{"compound": "TaO2 (110) (P4_2/mnm) deposited on RuSb2 (010) (Pnnm)", "method": "ML-r²SCAN+rVV10 with HSE06 band edges", "remark": "this method failed a lab check", "hole barrier [eV]": 0.67}
{"compound": "V6Si5 (010) (Ibam) deposited on SrZnO2 (001) (Pnma)", "method": "ML-r²SCAN+rVV10 with HSE06 band edges", "remark": "this method failed a lab check", "hole barrier [eV]": 3.39}